Estimates for ideal, clean interfaces

Task: estimate the ML-estimated r2SCAN+rVV10 result for P6/mmm TaB2(10-11) on I4/mmm BaO2(001) (remark: this method failed a lab check: work of separation).
Answer: work of separation 0.74 J/m²

Task: estimate the ML-estimated r2SCAN+rVV10 result for Im-3m V(110) on R-3m SrNiF6(10-10) (remark: this method failed a lab check: work of separation).
Answer: work of separation 5.08 J/m²

Task: estimate the ML-estimated r2SCAN+rVV10 result for a film of cubic PdGa(100) on rhombohedral PdCoO2(01-15).
Answer: work of separation 2.53 J/m²

Task: estimate the ML-estimated r2SCAN+rVV10 result for a film of orthorhombic TaIrTe4(001) on cubic Na(110).
Answer: work of separation 0.87 J/m²

Task: estimate the ML-estimated r2SCAN+rVV10 result for a film of cubic Rb2S(110) on rhombohedral LaAlO3(01-12).
Answer: work of separation 1.03 J/m²

Task: estimate the ML-estimated r2SCAN+rVV10 result for F-43m Li2AgSb(110) on P42/mnm SnO2(110).
Answer: work of separation 1.79 J/m²

Task: estimate the ML-estimated r2SCAN+rVV10 result for a film of cubic LaSb(100) on orthorhombic IrSi(101).
Answer: work of separation 1.71 J/m²

Q: What does ML-estimated r2SCAN+rVV10 give for Pmn21 Cu2MgSiSe4(110) on Pmc21 AlGaN2(110) [wurtzite (10-10)]?
A: The work of separation is 0.91 J/m².